# Predictions of a model fitted to DFT for real and hypothetical materials (not first-principles results)

Q: What does ML-r²SCAN+U give for ScGa2MoO6 (C2/c)?
A: The C11 is 256 GPa.

Task: estimate the ML-r2SCAN result for CuCa2Fe2 (C2/m, #12).
Answer: lowest plasma frequency ωp 1.8 eV

Task: estimate the ML-r2SCAN result for AlCuSi (F-43m, #216).
Answer: total DOS at the Fermi energy 0.22 per eV per atom

Q: What does ML-r²SCAN+rVV10 give for UCuKTe3 (Cmcm, #63)?
A: The highest spin moment in any atom-centred sphere is 2.2 μ_B.

Q: What does ML-r2SCAN give for FeTiPN (P4/nmm, #129)?
A: The R at the reflectance dip is 44 %.

Q: What does ML-r2SCAN give for RuSi2O6 (C2, #5) (at 300 K)?
A: The isochoric heat capacity per unit volume is 2.0 MJ/(m³ K).

Task: estimate the ML-r2SCAN result for MnH2 (Fm-3m, #225).
Answer: total DOS at the Fermi energy 0.19 per eV per atom

Task: estimate the ML-r²SCAN+U result for MnSIr2Se8 (Cmmm, #65).
Answer: predicted band gap with SOC 0.0 eV

Q: What does ML-r²SCAN+rVV10 give for In2PbTl2I6 (C2/m, #12)?
A: The predicted lowest direct energy gap with spin–orbit effects is 1.5 eV.

Q: What does ML-r2SCAN give for InPt2Y2 (Cmmm, #65)?
A: The C66 is 51 GPa.

Task: estimate the ML-r2SCAN result for Pd14Ir2GaZn9Sr7 (R-3m, #166).
Answer: predicted band gap with SOC 0.0 eV

Task: estimate the ML-r²SCAN+rVV10 result for NiTa6Zr7S26 (P4/mmm, #123).
Answer: formation energy with SOC -1.4 eV atom⁻¹

Task: estimate the ML-r2SCAN result for Cu6Pd2Ge (C2/m, #12).
Answer: max. plasma freq. 6.4 eV

Q: What does ML-r2SCAN give for GaZnTa2 (I4/mmm, #139)?
A: The Fermi-level density of states is 0.34 per eV per atom.

Task: estimate the ML-r2SCAN result for Zn8VCa9Ba3Ge (Cm, #8).
Answer: interband contribution to ε2 at 0.75 eV 49

Task: estimate the ML-r2SCAN result for Na3PS3 (P213, #198).
Answer: maximum d33 over all directions 3 pC/N